Approximate values from a learned model for materials that may not exist (not calculations)

When the (30-31) surface of Zr2TaAlC2 (P63/mmc) is calculated with ML-r2SCAN+rVV10, the work function φ is 3.7 eV. We ran ML-r2SCAN+rVV10 on the (100) surface plane of orthorhombic LaBi₂ (Cmcm, No. 63) and found that its work function φ is 3.8 eV. When the (201) surface plane of tetragonal Tl₃Cu₃TeW₂O₃ (P4/nmm, No. 129) is calculated with ML-r2SCAN meta-GGA, the work function φ is 3.8 eV. When the (11-20) surface plane of hexagonal Y₃AuAl₃Sn₂ (P-62m, No. 189) is calculated with ML-r2SCAN meta-GGA, the work function φ is 3.8 eV. We ran ML-r2SCAN meta-GGA on the (010) surface plane of orthorhombic WMoCo₂B₂ (Pmn2₁, No. 31) and found that its work function φ is 4.8 eV. When the (100) surface plane of tetragonal Ta₅Ge (P-4m2, No. 115) is calculated with ML-r2SCAN meta-GGA, the work function φ is 4.0 eV. When the (11-20) surface plane of trigonal GePo₃ (P-3m1, No. 164) is calculated with ML-r2SCAN+rVV10, the work function φ is 4.5 eV. We ran ML-r2SCAN meta-GGA on the (10-2) surface of Ni4Ge3Si (P21/m) and found that its work function φ is 4.8 eV.